Approximate values from a learned model for possibly hypothetical materials (not simulated directly).

Compound & Symmetry & Case & Method & Result \\
\hline
Cs$_2$ZnBr$_4$ & Pnma, #62 & - & ML-r2SCAN & ΔE(VB1–VB2) 0.00 eV \\
K$_9$Y$_4$Th$_6$In$_5$N$_{24}$ & I-4, #82 & - & ML-r2SCAN & estimated smallest direct gap including spin–orbit coupling (SOC) 0.9 eV \\
InAsS & P3m1 & - & ML-r2SCAN & reflectivity at the dip 31 % \\
HoNiPd & Pnma, #62 & - & ML-r2SCAN & width of the photon-energy range with hyperbolic dispersion 0.00 eV \\
CaSc$_5$Zn$_6$ & Cmmm, #65 & - & ML-r2SCAN & formation energy E$_f$ calculated with spin–orbit coupling (SOC) -0.4 eV per atom \\
ZnPtSeO6 & P-31c & at 300 K & ML-r2SCAN & median phonon scattering time for heat-carrying modes 12 ps \\
Li2FeO4 & Pnma & - & ML-r2SCANh & net magnetization 0.00 μB/atom \\
Ba1 P2 Sr1 Zn1 & Cmc2$_1$ & - & ML-r2SCAN+rVV10 & ΔE(VB1–VB2) 0.10 eV \\
Ti$_2$ZrZnN & P4/mmm, #123 & - & ML-r2SCAN & imaginary part of the interband dielectric function at 0.5 eV 25 \\
Sc$_3$NiAu$_2$Al$_3$ & P-62m, #189 & - & ML-r2SCAN & imaginary part of the interband dielectric function at 1 eV 29 \\
LiAlSnTa$_2$WO$_{12}$ & P-42$_1$m, #113 & - & ML-r2SCAN & largest gap in the vibrational density of states (VDOS) 30 cm⁻¹ \\
NaMg(NO2)3 & R3 & - & ML-r2SCAN & absolute value of the hydrostatic piezoelectric modulus d$_h$ 0.5 pC/N \\